Th2Ta2C3 [C2/m] by ML-DFT (r2SCAN) -> shear elastic modulus 99 GPa
Ba5Mg3Mn2Ag2Au2 [C2/m] by ML-DFT (r2SCAN) -> shear elastic modulus 11.9 GPa